ML-r²SCAN predicts that the (010) surface of LiGeSe2 in P2/c has an IP of 5.44 eV.
ML-r2SCAN+rVV10 predicts that the (201) surface of BaBrCl in Pnma has an IP of 6.72 eV.
ML-GGA-PBEsol gives a (110) slab of Na7O2(NbO4) in P213 an IP of 3.28 eV.
ML-r2SCAN+rVV10 gives the (110) Sn2CdTe3 surface in Cmc21 an IP of 4.88 eV.
ML-r2SCAN+rVV10 gives the (100) LiSnGeS4 surface in I-4 an IP of 5.82 eV.
ML-r²SCAN predicts that the (031) surface of Ti4Si2HgPbS11 in Pma2 has an IP of 5.22 eV.
ML-r²SCAN predicts that the (0001) surface of TlInS2 in R-3m has an IP of 4.45 eV.
ML-r2SCAN+U gives the (10-11) Ir2Mo3O12 surface in R-3c an IP of 6.30 eV.
ML-r2SCAN+rVV10 predicts that the (010) Ga6Po2SbAsSe2S2 surface in Cm has an IP of 5.36 eV.
ML-r2SCAN+rVV10 gives the (100) surface of InSeI in Pnma an IP of 6.35 eV.
ML-r²SCAN gives the (111) RaSrMgWO6 surface in F-43m an IP of 4.25 eV.
ML-r2SCAN+rVV10 gives the (010) Tl5As3Se3 surface in Cm an IP of 4.57 eV.
ML-r²SCAN predicts that the (112) surface of K4Li3Gd3HfMgO14 in C2 has an IP of 3.67 eV.
ML-r2SCAN+U+rVV10 gives the (001) surface of MoSiS5 in P4/n an IP of 5.84 eV.
ML-r²SCAN gives the (130) surface of Bi12GeSe20 in I-4 an IP of 5.21 eV.
ML-r²SCAN predicts that the (100) Ca7CdZn16Sb16 surface in C2/m has an IP of 4.05 eV.
ML-r2SCAN+rVV10 predicts that the (01-12) Ra4Sr8Se3S9 surface in P-3m1 has an IP of 4.40 eV.
ML-r²SCAN predicts that the (101) surface of Be2PtO4 in Pc has an IP of 6.24 eV.
ML-r2SCAN+rVV10 predicts that the (010) surface of ZnCd2Se2S in Cmc21 has an IP of 6.09 eV.
ML-r2SCAN+rVV10 predicts that the (001) Na2(O2)Cl surface in C2/c has an IP of 4.45 eV.
ML-r²SCAN predicts that the (110) Sb12GeO20 surface in I-4 has an IP of 5.67 eV.
ML-r2SCAN+rVV10 gives the (121) Cs7SbTe2 surface in Immm an IP of 1.89 eV.
ML-r2SCAN+U gives the (11-2) surface of TiO2 in P21/c an IP of 7.56 eV.
ML-r²SCAN predicts that the (100) barium germanate surface in Pnma has an IP of 5.94 eV.
ML-r²SCAN predicts that the (211) In2AlAs3 surface in I-4m2 has an IP of 5.26 eV.
ML-r²SCAN gives the (11-3) Be2GaSbO6 surface in P21/c an IP of 7.36 eV.
ML-r²SCAN gives the (001) Rb5Ce3ScAg4F24 surface in P21 an IP of 5.70 eV.
ML-r2SCAN+rVV10 predicts that the (100) surface of LiNbO3 in Pmc21 has an IP of 7.21 eV.
ML-r²SCAN predicts that the (10-13) Ac2H2SeS surface in P-3m1 has an IP of 5.03 eV.
ML-r2SCAN+rVV10 gives the (010) Mg5Zn5Re4N16 surface in P-1 an IP of 5.11 eV.
ML-r2SCAN+rVV10 predicts that the (101) Zn5Ga10Se12S8 surface in I-4 has an IP of 6.14 eV.
ML-r²SCAN gives the (100) Ca3PCl3 surface in I4132 an IP of 4.39 eV.